Estimates for ideal, clean interfaces

According to ML-estimated r2SCAN+rVV10, an orthorhombic Ru5Si3(100)/hexagonal WB2(0001) stack has a work of separation per unit area of 5.55 J m-2.

At the ML-estimated r2SCAN+rVV10 level, a hexagonal AuSn(10-11)/AlB2-type YSi2(11-20) stack shows a work of separation per unit area of 1.6 J m-2.

According to ML-estimated r2SCAN+rVV10, a cubic LaTe(100)/monoclinic TaSb2(20-1) stack has a work of separation per unit area of 1.42 J m-2.

At the ML-estimated r2SCAN+rVV10 level, a monoclinic TaTe2(20-1)/fcc Cu(110) stack shows a work of separation per unit area of 1.23 J m-2.

According to ML-estimated r2SCAN+rVV10, Ni(001) on a scheelite-structured SrMoO4(112) substrate (remark: this method failed a lab check: a work of adhesion's change between two substrates) has an interface separation energy of 1.11 J m-2.

According to ML-estimated r2SCAN+rVV10, a tetragonal Cr5B3(001)/cubic MnSe(100) stack (remark: this method failed a lab check: work of separation) has a work of separation per unit area of 2.77 J m-2.

At the ML-estimated r2SCAN+rVV10 level, a cubic LaNi2(111)/rutile RuO2(100) stack shows a work of separation per unit area of 3.62 J m-2.

According to ML-estimated r2SCAN+rVV10, a hexagonal Co(0001)/fcc Au(111) stack has a work of separation per unit area of 3.05 J m-2.

At the ML-estimated r2SCAN+rVV10 level, a tetragonal Hf2Si(101)/cubic TaC(100) stack shows a work of separation per unit area of 3.07 J m-2.

At the ML-estimated r2SCAN+rVV10 level, Fm-3m VH2(111) on Fd-3m LuRh2(111) shows a work of separation per unit area of 3.54 J m-2.

At the ML-estimated r2SCAN+rVV10 level, a tetragonal ThOS(001)/tetragonal NiF2(110) stack shows a work of separation per unit area of 0.56 J m-2.

At the ML-estimated r2SCAN+rVV10 level, an AuCu3-type TmIn3(100)/cubic NbN(100) stack shows a work of separation per unit area of 2.09 J m-2.

According to ML-estimated r2SCAN+rVV10, an orthorhombic PtGe(001)/orthorhombic MgGeN2(010) stack (remark: this method failed a lab check: work of separation) has a work of separation per unit area of 2.15 J m-2.

At the ML-estimated r2SCAN+rVV10 level, a monoclinic Co2Al9(101)/tetragonal MoSi2(101) stack shows a work of separation per unit area of 3.5 J m-2.

At the ML-estimated r2SCAN+rVV10 level, a tetragonal HfO2(100)/rhombohedral GeTe(11-20) stack shows a work of separation per unit area of 0.61 J m-2.

At the ML-estimated r2SCAN+rVV10 level, an orthorhombic PbZrO3(001)/tetragonal Ba2CaWO6(110) stack shows a work of separation per unit area of 2.72 J m-2.

At the ML-estimated r2SCAN+rVV10 level, a cubic PtAl(110)/cubic Rb2SnCl6(110) stack (remark: this method failed a lab check: work of separation) shows a work of separation per unit area of 0.86 J m-2.

At the ML-estimated r2SCAN+rVV10 level, a cubic MgPd(111)/cubic NiAl(111) stack shows a work of separation per unit area of 3.21 J m-2.

At the ML-estimated r2SCAN+rVV10 level, a pyrite-type PdAs2(100)/cubic PbSe(100) stack (remark: this method failed a lab check: work of separation) shows a work of separation per unit area of 0.86 J m-2.

At the ML-estimated r2SCAN+rVV10 level, a CsCl-type NdCd(110)/rhombohedral LaAlO3(11-20) stack (remark: this method failed a lab check: work of separation) shows a work of separation per unit area of 1.79 J m-2.

At the ML-estimated r2SCAN+rVV10 level, P63/mmc Cd(10-10) on P42/mnm MgF2(100) (remark: this method failed a lab check: work of separation) shows a work of separation per unit area of 0.31 J m-2.

At the ML-estimated r2SCAN+rVV10 level, a L12 ScRh3(111)/trigonal TiTe2(0001) stack shows a work of separation per unit area of 1.85 J m-2.

At the ML-estimated r2SCAN+rVV10 level, a cubic HoTl(100)/cubic GaP(110) stack (remark: this method failed a lab check: work of separation) shows a work of separation per unit area of 2.28 J m-2.

According to ML-estimated r2SCAN+rVV10, Pm-3m VTc(110) on P4/nmm Bi2OS2(001) (remark: this method failed a lab check: work of separation) has a work of separation per unit area of 2.56 J m-2.

According to ML-estimated r2SCAN+rVV10, a rhombohedral Al4C3(0001)/monoclinic Ag2SiS3(10-1) stack has a work of separation per unit area of 0.54 J m-2.

According to ML-estimated r2SCAN+rVV10, Fd-3m C(111) on I-42d CuAlS2(110) has a work of separation per unit area of 1.68 J m-2.

At the ML-estimated r2SCAN+rVV10 level, a hexagonal NdGa2(10-12)/tetragonal ZrAl3(001) stack shows a work of separation per unit area of 2.25 J m-2.

According to ML-estimated r2SCAN+rVV10, an orthorhombic LiB3O5(100)/cubic Li2Se(110) stack has a work of separation per unit area of 0.66 J m-2.

At the ML-estimated r2SCAN+rVV10 level, a CsCl-type NdCd(110)/cubic LaPd3(100) stack shows a work of separation per unit area of 3.12 J m-2.

According to ML-estimated r2SCAN+rVV10, Pnma NiGe(001) on P63/mmc Ru2B3(10-11) has a work of separation per unit area of 3.22 J m-2.

According to ML-estimated r2SCAN+rVV10, a monoclinic Hf2Te(100)/tetragonal Ba2OTe(001) stack (remark: this method failed a lab check: work of separation) has a work of separation per unit area of 0.61 J m-2.

According to ML-estimated r2SCAN+rVV10, a tetragonal TaP(001)/monoclinic Ni3Sn4(100) stack has a work of separation per unit area of 4.25 J m-2.